Surrogate-model predictions

Crystal, Symmetry, System, Functional, Result
CaF2, Fm-3m, Na on Ca's site next to Re on Ca's site, ML-HSE06, association energy for Fermi energy at mid-gap (energy released on pairing) 0.52 eV
zinc-blende SiGe, F-43m, "C on Si's site next to Re on Ge's site, an ordered alloy", ML-estimated HSE06, association energy for C_Si⁰ + Re_Ge⁺ → (C_Si–Re_Ge)⁺ (energy released on pairing) 0.39 eV
baddeleyite (ZrO2), -, aluminum–zirconium defect pair (Al_Zr–Zr_O), estimated HSE06, association energy for Al_Zr⁻ + Zr_O⁶⁺ → (Al_Zr–Zr_O)⁵⁺ (energy released on pairing) 3.11 eV
rutile TiO2, -, carbon–nickel defect pair (C_Ti–Ni_i), ML-predicted HSE06, association energy for C_Ti⁰ + Ni_i⁺ → (C_Ti–Ni_i)⁺ (energy released on pairing) 0.93 eV
diamond cubic Si, Fd-3m, Pt on Si's site next to interstitial Co, ML-estimated HSE06, association energy for Pt_Si⁻ + Co_i⁰ → (Pt_Si–Co_i)⁻ (energy released on pairing) 1.22 eV
cubic AlAs, -, fluorine–lithium defect pair (F_i–Li_i), ML-estimated HSE06, association energy for neutral pair from neutral constituents (energy released on pairing) 2.5 eV
θ-Al2O3, C2/m, gallium–tellurium defect pair (Ga_O–Te_O), ML-predicted HSE06, association energy for Ga_O³⁺ + Te_O⁰ → (Ga_O–Te_O)³⁺ (energy released on pairing) 1.4 eV
HfZrO4, Pc, "gallium–beryllium defect pair (Ga_Zr–Be_i), long-range-ordered alloy", ML-predicted HSE06, association energy for Ga_Zr⁻ + Be_i²⁺ → (Ga_Zr–Be_i)⁺ (energy released on pairing) 1.06 eV